Output of a DFT surrogate for materials that may not exist:

Ga₁₄Y₁₁Sb₇₅ glass by ML-r²SCAN+D3 (remark: a learned potential made the glass) -> form. energy -0.33 eV/atom
zirconium zinc carbide Zr₂ZnC (space group P6₃/mmc), (101̄1)-oriented surface by ML-r2SCAN -> surface energy per unit area 1.61 J/m^2